{"formula": "K₃Fe(O₂)₃", "sg": "P6₃22, no. 182", "xc": "ML-r²SCAN+U", "compression modulus [GPa]": 36.9}